Estimated by a model fitted to DFT

At the estimated r2SCAN+rVV10 level, P63/mmc AlTi4N3(0001) on I-42d CuAlS2(101) (remark: this method failed a lab check: work of separation) shows a work of separation of 2.63 J/m2.